Pm-3m ScAl3(110)/F-43m NbFeSb(110) Schottky contact by ML-r2SCAN+rVV10 with HSE06 band edges (remark: this method failed a lab check) → electron barrier height 0.54 eV
Pm-3m VIr3(100) on I4mm BaSrTi2O6(110) [perovskite (100)] by ML-r2SCAN+rVV10 with HSE06 band edges (remark: this method failed a lab check) → electron barrier height 0.33 eV
Pm-3m RuAl(100) on I4/mmm Ca4P2O(001) by ML-r2SCAN+rVV10 with HSE06 band edges (remark: this method failed a lab check) → electron barrier height 0.41 eV
Im-3m Na(100) on I-42d ZnSiAs2(100) by ML-r2SCAN+rVV10 with HSE06 band edges (remark: this method failed a lab check) → electron barrier height 0.90 eV